crystal, space group, case, method, result
Li4VO4F, No. 9, -, ML-r2SCAN, "average lattice thermal conductivity κ_L at 300 K without isotope scattering (Boltzmann transport equation, r2SCAN) 6.4 W/m·K"
Mg3ZnS4, No. 215, 300 K, ML-r2SCAN, monoisotopic lattice thermal conductivity 19.1 W/m·K
Ra2SiSb4, No. 122, 300 K, ML-r2SCAN, monoisotopic lattice thermal conductivity 0.59 W/m·K
Ba6V3SbO16, R3m, at 300 K, ML-r2SCAN, monoisotopic lattice thermal conductivity 0.82 W/m·K
BaMg5As4, No. 164, -, ML-r2SCAN, "average lattice thermal conductivity κ_L at 300 K without isotope scattering (Boltzmann transport equation, r2SCAN) 1.54 W/m·K"
Rb3NaZn2Si2Te8, No. 121, temperature: 300, ML-r2SCAN, "average lattice thermal conductivity κ_L at 300 K without isotope scattering (Boltzmann transport equation, r2SCAN) 0.56 W/m·K"
La3RbCu4Ge4S12, No. 103, temperature: 300, ML-r2SCAN, "average lattice thermal conductivity κ_L at 300 K without isotope scattering (Boltzmann transport equation, r2SCAN) 0.75 W/m·K"
CaCdZnAs2, P3m1, -, ML-r²SCAN+rVV10, "average lattice thermal conductivity κ_L at 300 K without isotope scattering (Boltzmann transport equation, r2SCAN) 2.66 W/m·K"
PtTaO4, I41md, at 300 K, ML-r2SCAN, monoisotopic lattice thermal conductivity 12.9 W/m·K
KTmTe2, No. 166, -, ML-r2SCAN, "average lattice thermal conductivity κ_L at 300 K without isotope scattering (Boltzmann transport equation, r2SCAN) 2.93 W/m·K"
Li9Ta3HgBi4Se19, No. 12, -, ML-r2SCAN, "average lattice thermal conductivity κ_L at 300 K without isotope scattering (Boltzmann transport equation, r2SCAN) 0.74 W/m·K"
AlGaCl6, No. 70, temperature: 300, ML-r2SCAN, "average lattice thermal conductivity κ_L at 300 K without isotope scattering (Boltzmann transport equation, r2SCAN) 1.43 W/m·K"
Ba6O3SeS2, No. 12, 300 K, ML-r²SCAN+rVV10, monoisotopic lattice thermal conductivity 1.84 W/m·K
Tl2SnHfS4, No. 15, 300 K, ML-r²SCAN+rVV10, monoisotopic lattice thermal conductivity 0.85 W/m·K
NbIn2GaF12, No. 12, 300 K, ML-r²SCAN+rVV10, monoisotopic lattice thermal conductivity 1.96 W/m·K
Na2LiBi3Se6, No. 2, 300 K, ML-r2SCAN, monoisotopic lattice thermal conductivity 0.73 W/m·K
Sr2LuAlS5, No. 36, 300 K, ML-r2SCAN, monoisotopic lattice thermal conductivity 2.37 W/m·K
RbBa3NbO6, No. 167, 300 K, ML-r2SCAN, monoisotopic lattice thermal conductivity 2.59 W/m·K
boron monosulfide, No. 12, temperature: 300, ML-r²SCAN+rVV10, "average lattice thermal conductivity κ_L at 300 K without isotope scattering (Boltzmann transport equation, r2SCAN) 116 W/m·K"
SmHS, No. 194, 300 K, ML-r2SCAN, monoisotopic lattice thermal conductivity 16.6 W/m·K
Ba2AgPb2AsTe3, No. 40, -, ML-r²SCAN+rVV10, "average lattice thermal conductivity κ_L at 300 K without isotope scattering (Boltzmann transport equation, r2SCAN) 0.54 W/m·K"
PdB6O4N4, No. 15, temperature: 300, ML-r2SCAN, "average lattice thermal conductivity κ_L at 300 K without isotope scattering (Boltzmann transport equation, r2SCAN) 35 W/m·K"
CuGaSeS, No. 24, -, ML-r2SCAN, "average lattice thermal conductivity κ_L at 300 K without isotope scattering (Boltzmann transport equation, r2SCAN) 7.3 W/m·K"
Zn2VReO8, No. 5, 300 K, ML-r2SCAN, monoisotopic lattice thermal conductivity 1.53 W/m·K
C5H10Br2O2, No. 14, 300 K, ML-r²SCAN+U, monoisotopic lattice thermal conductivity 1.07 W/m·K
Cs2BaI4, No. 5, 300 K, ML-r2SCAN, monoisotopic lattice thermal conductivity 0.275 W/m·K
Rb2B12Cl12, No. 148, 300 K, ML-r2SCAN, monoisotopic lattice thermal conductivity 0.41 W/m·K
CuGaTeSe, No. 9, 300 K, ML-r²SCAN+rVV10, monoisotopic lattice thermal conductivity 8.8 W/m·K
Sr16Hf2B12Ru2O43, No. 156, 300 K, ML-r2SCAN, monoisotopic lattice thermal conductivity 1.25 W/m·K
barium cuprate, No. 63, 300 K, ML-r2SCAN, monoisotopic lattice thermal conductivity 4.8 W/m·K
K4Sn4Bi3As, No. 44, 300 K, ML-r2SCAN, monoisotopic lattice thermal conductivity 0.41 W/m·K
Mg2ZnTe3, No. 9, 300 K, ML-r²SCAN+rVV10, monoisotopic lattice thermal conductivity 10.4 W/m·K